A fitted model's guesses for materials that may not exist (not simulated directly):

ML-r2SCAN+rVV10 predicts that Zr(0001) on top of TiC(001) (remark: this method failed a lab check) has a work of separation of 3.56 J/m².